Estimated by a model fitted to DFT

1. aluminium nitride (AlN), interstitial carbon (C_i) diffusion, q=0: surrogate HSE06 migration barrier 1.91 eV